At the ML-r2SCAN+rVV10 level, a-HfSrSiZrOx (Hf:Sr:Si:Zr = 62:23:10:5) (remark: a learned potential made the glass) shows a per-atom formation energy of -3.60 eV/atom.